Surrogate-model predictions

## 4H-SiC, phosphorus–indium defect pair ($\mathrm{P_{Si}}$–$\mathrm{In_{Si}}$)
ML-estimated HSE results
pairing energy for Fermi energy at the conduction band edge (energy cost of separating the pair): 0.51 eV

## zinc-blende SiGe [F$\bar{4}$3m, no. 216], fluorine–selenium defect pair ($\mathrm{F_{i}}$–$\mathrm{Se_{Si}}$), compositionally ordered alloy
ML-HSE results
pairing energy for ($\mathrm{Se_{Si}}$-$\mathrm{F_{i}}$)′ formed from $\mathrm{Se_{Si}}^{×}$ + $\mathrm{F_{i}}$′ (energy cost of separating the pair): 0.37 eV

## cuprite Cu$_2$O [Pn$\bar{3}$m, no. 224], interstitial tantalum ($\mathrm{Ta_{i}}$) diffusion, 3+ charge state
ML-estimated HSE results
migration barrier: 0.88 eV

## θ-Al$_2$O$_3$ [C2/m, no. 12], interstitial yttrium ($\mathrm{Y_{i}}$) diffusion, 3+ charge state
estimated HSE results
migration barrier: 1.3 eV

## diamond-cubic Ge [Fd-3m], Ag on Ge's site next to interstitial H
ML-predicted HSE results
pairing energy for ($\mathrm{Ag_{Ge}}$-$\mathrm{H_{i}}$)$^{×}$ formed from $\mathrm{Ag_{Ge}}$′ + $\mathrm{H_{i}}^{•}$ (energy cost of separating the pair): 1.06 eV

## InGaZnO$_4$ [P2/m, no. 10], zirconium–phosphorus defect pair ($\mathrm{Zr_{Ga}}$–$\mathrm{P_{Zn}}$), compositionally ordered alloy
estimated HSE results
remark: shallow levels aren't counted
transition level (4+/2+) above E$_v$: 2.01 eV

## diamond cubic Si [Fd-3m], Se on Si's site next to interstitial K
ML-predicted HSE results
remark: shallow levels aren't counted
triple donor level (3+/2+) above E$_v$: 0.01 eV

## monoclinic HfO$_2$ [P2$_1$/c, no. 14], tantalum–niobium defect pair ($\mathrm{Ta_{Hf}}$–$\mathrm{Nb_{Hf}}$)
ML-HSE results
pairing energy for ($\mathrm{Nb_{Hf}}$-$\mathrm{Ta_{Hf}}$)$^{×}$ formed from $\mathrm{Nb_{Hf}}$′ + $\mathrm{Ta_{Hf}}^{•}$ (energy cost of separating the pair): 0.33 eV

## wurtzite BeO [P6$_3$mc, no. 186], interstitial sulfur ($\mathrm{S_{i}}$) diffusion, 2- charge state
ML-estimated r²SCAN results
migration barrier: 2.28 eV

## monoclinic ZrO$_2$ [P2$_1$/c, no. 14], manganese–aluminum defect pair ($\mathrm{Mn_{i}}$–$\mathrm{Al_{Zr}}$)
surrogate HSE results
remark: shallow levels aren't counted
acceptor level (0/−) above E$_v$: 3.95 eV

## 2H-WSe$_2$, fluorine–aluminum defect pair ($\mathrm{F_{Se}}$–$\mathrm{Al_{W}}$)
estimated HSE results
remark: shallow levels aren't counted
double acceptor level (−/2−) above E$_v$: 0.77 eV

## rutile TiO$_2$ [P4$_2$/mnm, no. 136], niobium–carbon defect pair ($\mathrm{Nb_{Ti}}$–$\mathrm{C_{O}}$)
surrogate HSE results
pairing energy for ($\mathrm{C_{O}}$-$\mathrm{Nb_{Ti}}$)$^{•••••}$ formed from $\mathrm{C_{O}}^{••••}$ + $\mathrm{Nb_{Ti}}^{•}$ (energy cost of separating the pair): -0.03 eV

## tetragonal SrTiO$_3$ [I4/mcm, no. 140], diffusion of oxygen-site fluorine via oxygen vacancies, 1+ charge state
estimated r²SCAN results
migration barrier: 2.1 eV

## CuAu-I ordered InGaAs$_2$, niobium–nitrogen defect pair ($\mathrm{Nb_{In}}$–$\mathrm{N_{As}}$), compositionally ordered alloy
estimated HSE results
pairing energy for Fermi energy at mid-gap (energy cost of separating the pair): 0.3 eV

## rutile GeO$_2$ [P4$_2$/mnm, no. 136], iron–arsenic defect pair ($\mathrm{Fe_{i}}$–$\mathrm{As_{O}}$)
estimated HSE results
pairing energy for ($\mathrm{As_{O}}$-$\mathrm{Fe_{i}}$)$^{×}$ formed from $\mathrm{As_{O}}$′ + $\mathrm{Fe_{i}}^{•}$ (energy cost of separating the pair): 0.91 eV

## beta-Ga2O3 [C2/m], Mo on Ga's site next to interstitial Ni
ML-predicted HSE results
pairing energy for neutral defects (energy cost of separating the pair): 0.36 eV

## beta-Si$_3$N$_4$, carbon–boron defect pair ($\mathrm{C_{Si}}$–$\mathrm{B_{Si}}$)
ML-HSE results
remark: shallow levels aren't counted
donor level (+/0) above E$_v$: 0.42 eV

## C-type Y$_2$O$_3$, vacancy–iron defect pair ($\mathrm{v_{O}}$–$\mathrm{Fe_{Y}}$)
ML-estimated HSE results
pairing energy for neutral defects (energy cost of separating the pair): 2.08 eV

## zinc-blende AlAs, lithium–fluorine defect pair ($\mathrm{Li_{i}}$–$\mathrm{F_{As}}$)
estimated HSE results
remark: shallow levels aren't counted
transition level (3+/+) above E$_v$: 0.46 eV

## ZB InP, vanadium in an interstitial position next to nickel in an interstitial position
estimated HSE results
pairing energy for neutral defects (energy cost of separating the pair): 0.44 eV

## zinc-blende GaAs [F$\bar{4}$3m, no. 216], fluorine–carbon defect pair ($\mathrm{F_{As}}$–$\mathrm{C_{As}}$)
estimated HSE results
pairing energy for ($\mathrm{C_{As}}$-$\mathrm{F_{As}}$)$^{•}$ formed from $\mathrm{C_{As}}$′ + $\mathrm{F_{As}}^{••}$ (energy cost of separating the pair): 0.63 eV

## rutile SnO2 [P42/mnm], Sc on Sn's site next to Ta on Sn's site
ML-predicted HSE results
pairing energy for ($\mathrm{Sc_{Sn}}$-$\mathrm{Ta_{Sn}}$)$^{•}$ formed from $\mathrm{Sc_{Sn}}^{×}$ + $\mathrm{Ta_{Sn}}^{•}$ (energy cost of separating the pair): 0.37 eV

## HfSiO$_4$ [I4$_1$/amd, no. 141], rhenium–aluminum defect pair ($\mathrm{Re_{Hf}}$–$\mathrm{Al_{Si}}$)
ML-HSE results
remark: shallow levels aren't counted
acceptor level (0/−) below E$_c$: 2.87 eV

## zinc-blende BN [F$\bar{4}$3m, no. 216], interstitial gold ($\mathrm{Au_{i}}$) diffusion, 1+ charge state
ML-HSE results
migration barrier: 1.68 eV

## α-quartz SiO$_2$ [P3$_2$21, no. 154], chromium–carbon defect pair ($\mathrm{Cr_{i}}$–$\mathrm{C_{Si}}$)
surrogate HSE results
pairing energy for ($\mathrm{C_{Si}}$-$\mathrm{Cr_{i}}$)′′ formed from $\mathrm{C_{Si}}^{×}$ + $\mathrm{Cr_{i}}$′ + e⁻ (energy cost of separating the pair): 2.72 eV

## cubic In$_2$O$_3$, silicon–antimony defect pair ($\mathrm{Si_{O}}$–$\mathrm{Sb_{In}}$)
ML-HSE results
pairing energy for ($\mathrm{Sb_{In}}$-$\mathrm{Si_{O}}$)$^{••••••}$ formed from $\mathrm{Sb_{In}}^{••}$ + $\mathrm{Si_{O}}^{••••}$ (energy cost of separating the pair): -1.93 eV

## hexagonal La2O3 [P-3m1], C on O's site next to Ga on O's site
estimated HSE results
pairing energy for ($\mathrm{C_{O}}$-$\mathrm{Ga_{O}}$)′′′′′ formed from $\mathrm{C_{O}}$′′ + $\mathrm{Ga_{O}}$′′′ (energy cost of separating the pair): -0.53 eV

## wurtzite GaN [P6$_3$mc, no. 186], vacancy–gallium defect pair ($\mathrm{v_{Ga}}$–$\mathrm{Ga_{N}}$)
ML-HSE results
pairing energy for ($\mathrm{Ga_{N}}$-$\mathrm{v_{Ga}}$)$^{•}$ formed from $\mathrm{Ga_{N}}^{•}$ + $\mathrm{v_{Ga}}^{×}$ (energy cost of separating the pair): 6.76 eV

## ceria (CeO$_2$) [Fm$\bar{3}$m, no. 225], fluorine–cadmium defect pair ($\mathrm{F_{O}}$–$\mathrm{Cd_{Ce}}$)
estimated HSE results
remark: shallow levels aren't counted
acceptor level (0/−) above E$_v$: 0.83 eV

## bixbyite Sc$_2$O$_3$ [Ia$\bar{3}$, no. 206], interstitial copper ($\mathrm{Cu_{i}}$) diffusion, 1+ charge state
ML-predicted HSE results
migration barrier: 0.8 eV

## LiTaO3 [R3c], As migration by the interstitial mechanism, rhombohedral, charge +5
ML-predicted r²SCAN results
migration barrier: 2.91 eV

## HfZrO4 [Pc], S on O's site next to interstitial H, an ordered alloy
ML-predicted HSE results
pairing energy for neutral defects (energy cost of separating the pair): 0.27 eV